compound  space group  case  functional  remark  result
KTaxNb1−xO3 (x = 0.75)/BaHfxSn1−xO3 (x = 0.5) heterostructure, coherently strained to (001)-oriented SrHf0.25Ti0.75O3  -  -  an ML model of a dielectric-dependent hybrid+SOC  this method failed a lab check  electron barrier from the first layer into the second 3.14 eV
monoclinic Hg2SnSe4  Pm  -  ML-HSE06, on the structure from r2SCANh  -  electronic permittivity in HSE06 8.5
rhombohedral Sc5SbTe4  R-3m  -  ML-DFT-r2SCAN  -  shear modulus 36.4 GPa
hexagonal Ba2Be2O(BO3)2  P-6c2  -  ML-DFT-r2SCAN  -  hole mass 3.6 m_e
CuMnHfS4  Imma  (011) surface  ML-RPBE  -  adsorption energy of N by RPBE 1.01 eV
(SiO2)0.582(Sc2O3)0.191(Y2O3)0.121(Al2O3)0.106 glass  -  -  ML-DFT-r2SCAN  a learned potential made the glass  predicted gap with tail states 4.42 eV
Ga12Ge47As8Te33 glass  -  -  an ML model of a learned potential  -  density 5.15 g/cm³
orthorhombic BaAl6Te7Pt2  Fddd  -  ML-r2SCAN+rVV10  -  hole mass 0.69 m_e
bilayer BaSbSe2F  -  -  ML-r2SCAN+rVV10  this method failed a lab check  work of separation 0.332 J/m²
orthorhombic LuMgGaS4  Imma  neutral vacancy on the S sublattice (V_S), S-rich  ML-DFT-r2SCAN  -  defect formation energy 2.77 eV
monolayer MoSSe (Se side down) on Au(111)  -  -  ML-r2SCAN+rVV10  -  unrelaxed work of separation 0.63 J/m²
tetragonal LiBe2BS4  I-4  -  ML-r2SCAN+rVV10  -  shear modulus 56 GPa
Ga18Si48Se34 glass  -  -  ML-r2SCAN with HSE06's shift  a learned potential made the glass; this method failed a lab check  predicted Tauc gap 1.36 eV
(010)-oriented triclinic HfTiO4 surface  P-1  from the bulk band edges  ML-DFT-r2SCAN  -  ionization potential 7.96 eV
InGaP2(001) covered by HfCo  -  -  ML-DFT-r2SCAN  -  interface energy 0.14 J/m²
monoclinic ZrSnSe4O12  C2/m  -  ML-DFT-r2SCAN  -  static permittivity 12.2
orthorhombic LaGaO3  Pnma  Nd dopant on a La site (Nd_La), in the growth that favours it most  ML-r2SCAN with HSE06 band edges  further charges may be stable  formation energy with Fermi level in mid gap 0.13 eV
CoAl(110) on LiTaO3(10−10) (lithium niobate structure)  -  -  ML-r2SCAN+rVV10 with HSE06 band edges  -  electron barrier 1.23 eV
trigonal Rb2TlAlSb2  P-3m1  -  ML-r2SCAN+rVV10  -  energy of formation -0.42 eV per atom
NbTl9In2S10  P-1  -  ML-DFT-HSE06  -  predicted band gap 1.74 eV
Sb(0001)/BiAlO3(11-20) interface  -  -  ML-r2SCAN+rVV10 with HSE06 band edges  this method failed a lab check  electron barrier 0.81 eV
(100)-oriented tetragonal BiGeSbO6 surface  P4_2nm  from the bulk band edges  ML-DFT-r2SCAN  -  ionization potential 7.08 eV
tetragonal Ag6Sb5Pd4  P4/nmm  -  ML-PBEsol+SOC  -  resistivity at 300 K 26.2 μΩ cm
NaCuUS3  Cmcm  (130) surface, from the bulk band edges  ML-DFT-r2SCAN  -  ionization potential 4.38 eV